Machine-learning estimates, not calculations

According to ML-predicted HSE06, a nearest-neighbor pair of a V_O vacancy and antimony substituting for indium in bixbyite In2O3 has a neutral-state association energy of 0.27 eV.
At the ML-predicted HSE06 level, a Si atom occupying a S site paired with W on the Mo site in bulk 2H-MoS2 shows a Fermi-level-dependent binding energy at the valence band's top of 0.08 eV.
At the ML-estimated HSE06 level, the first-neighbour pair formed by a single Ta atom replacing Al and the C_Al substitutional defect in α-Al2O3 shows a binding energy (positive if they attract) (Fermi level at mid-gap) of 1.02 eV.
According to estimated HSE06, the C_N-Mg_B complex in bulk hexagonal BN has a binding energy, neutral complex from neutral partners of 1.25 eV.
At the surrogate HSE06 level, the first-neighbour pair formed by the Na-on-Mg substitution and Te at a site normally held by O in MgO in Fm-3m shows a charge-neutral pair binding energy of 2.12 eV.
According to ML-predicted HSE06, a complex of a Ge_Si substitution and phosphorus on the zirconium site in ZrSiO4 in I41/amd has a binding energy (positive if they attract) (Ge_Si(0) + P_Zr(+1) → Ge_Si–P_Zr(+1)) of 0.33 eV.
According to surrogate HSE06, S on O's site next to interstitial Na in cubic Y2O3 in Ia-3 has a charge-neutral pair binding energy of 0.34 eV.
At the ML-predicted HSE06 level, substitutional In on the Ga sublattice beside Ge replacing a Ga atom in zinc-blende GaP in F-43m shows a binding energy in the neutral charge state of 0.02 eV.
At the ML-estimated HSE06 level, potassium in an interstitial position neighboring vanadium in an interstitial position in c-elemental silicon shows a binding energy of the complex (energy released on pairing) for K_i (q = +1) + vanadium_i (q = 0) + e⁻ -> (K_i-vanadium_i) (q = 0) of 0.5 eV.
At the surrogate HSE06 level, Li on Hf's site next to Mg on Hf's site in m-HfO2 shows a defect-pair binding energy for Li_Hf(-1) + Mg_Hf(0) → Li_Hf–Mg_Hf(-1) of 1.2 eV.
According to ML-HSE06, a Cd_C substitution paired with interstitial Li in 4H-SiC in P63mc has a binding energy for E_F pinned at mid-gap of 1.47 eV.
According to ML-predicted HSE06, interstitial Mn as a nearest neighbour of one Mo atom in place of a host Ti atom in anatase TiO2 has an equilibrium binding energy at the host's own trapped hole's level of -2.38 eV.
According to ML-HSE06, Cu substituting for Ge directly beside a vacancy on the Ge sublattice in quartz-type GeO2 has a binding energy (attraction positive) for Cu_Ge(-1) + v_Ge(0) → Cu_Ge–v_Ge(-1) of 2.06 eV.
According to ML-estimated HSE06, one Sr atom in place of a host Hf atom and As substituting for Zr side by side in HfZrO4 in Pc (an ordered alloy) has an equilibrium binding energy at the host's own trapped hole's level of 0.46 eV.
According to estimated HSE06, Be substituting for Zn paired with an extra, interstitial Se atom in zinc-blende ZnSe has a binding energy (positive if they attract) (Fermi level at the valence band's top) of 0.49 eV.
At the ML-predicted HSE06 level, a complex of chlorine substituting for germanium and magnesium at a germanium site in diamond-cubic Ge shows a binding energy (positive if they attract) (Cl_Ge(+2) + Mg_Ge(-2) → Cl_Ge–Mg_Ge(0)) of 2.2 eV.
According to surrogate HSE06, an extra Na atom between lattice sites adjacent to one Ge atom in place of a host La atom in hexagonal La2O3 has a complex binding energy with E_F at mid-gap of 0.41 eV.
At the estimated HSE06 level, the first-neighbour pair formed by As on the W sublattice and an empty Se lattice site in bulk 2H-WSe2 shows a complex binding energy, As_W(-1) + v_Se(0) → As_W–v_Se(-1) of 0.48 eV.
At the estimated HSE06 level, Be in place of one Ga atom paired with Mn at a Ga site in β-Ga2O3 shows a binding energy (positive if they attract) (Be_Ga(0) + Mn_Ga(+1) → Be_Ga–Mn_Ga(+1)) of 0.5 eV.
At the estimated HSE06 level, one Cr atom in an interstitial position adjacent to a single Mn interstitial in wurtzite ZnO shows a binding energy of the complex formed via Cr_i(0) + Mn_i(0) → Cr_i–Mn_i(0) of 0.81 eV.
At the ML-estimated HSE06 level, the Zr_Si-Cr_i pair in β-Si3N4 shows an energy lowering upon pairing, Zr_Si(0) + Cr_i(0) → Zr_Si–Cr_i(0) of 0.95 eV.
At the ML-estimated HSE06 level, substitutional La on the Sr site next to the C_i defect in tetragonal SrTiO3 in I4/mcm shows a binding energy (positive if they attract) (La_Sr(+1) + C_i(-2) → La_Sr–C_i(-1)) of 0.24 eV.
According to surrogate HSE06, one Sn atom in place of a host Cd atom next to a single Li interstitial in zinc-blende CdTe has a binding energy (positive if they attract) (between neutral defects) of 0.23 eV.
At the ML-estimated HSE06 level, a missing In atom beside Al substituting for In in crystalline InGaZnO4, with Ga and Zn ordered in rows shows a binding energy (positive if they attract) (Al_In(0) + v_In(-2) → Al_In–v_In(-2)) of 0.35 eV.
At the ML-HSE06 level, an extra, interstitial C atom beside Te replacing a Sb atom in zinc-blende GaSb shows a complex binding energy, Te_Sb(+1) + C_i(-2) → Te_Sb–C_i(-1) of 0.94 eV.
According to ML-HSE06, an interstitial C atom as a nearest neighbour of S occupying one N site in wurtzite AlN has a binding energy at E_F = the valence band's top of -2.18 eV.
According to estimated HSE06, an O interstitial beside Sn at a Ge site in zinc-blende SiGe in F-43m (an ordered alloy) has an energy lowering upon pairing, Sn_Ge(0) + O_i(0) → Sn_Ge–O_i(0) of 0.02 eV.
According to estimated HSE06, the Ag_C-H_i pair in diamond has a binding energy for Ag_C(0) + H_i(0) → Ag_C–H_i(0) of 3.53 eV.
According to ML-HSE06, Ba on Sc's site next to Be on Sc's site in C-type Sc2O3 has a binding energy associated with Ba_Sc(0) + Be_Sc(-1) → Ba_Sc–Be_Sc(-1) of 1.38 eV.
At the ML-estimated HSE06 level, a nearest-neighbor pair of the N vacancy and Re at a Ga site in wurtzite GaN in P63mc shows a binding energy of the complex formed via Re_Ga(0) + v_N(+1) → Re_Ga–v_N(+1) of 1.17 eV.
According to surrogate HSE06, an In_W substitution paired with lanthanum on the tungsten site in bulk 2H-WS2 has a binding energy (positive if they attract) (between neutral defects) of 1.09 eV.
According to ML-predicted HSE06, Be on Si's site next to Mg on Si's site in alpha-quartz SiO2 has a binding energy evaluated at the valence band's top of 2.29 eV.